Estimates for ideal, clean interfaces

estimated r²SCAN+rVV10 predicts that Pd3Te2(021) (Cmcm) covered by La(0001) (P63/mmc) has a work of separation of 3.03 J/m².
estimated r²SCAN+rVV10 predicts that HoMg(100) (Pm-3m) covered by YRh2(100) (Fd-3m) has a work of separation of 3.6 J/m².
estimated r²SCAN+rVV10 predicts that Fm-3m CoSi2(110) on Pm-3m TaIr3(110) has a work of separation of 5.13 J/m².
estimated r²SCAN+rVV10 predicts that AcOBr(001) (P4/nmm) covered by MoP(0001) (P-6m2) (remark: this method failed a lab check: work of separation) has a work of separation of 0.77 J/m².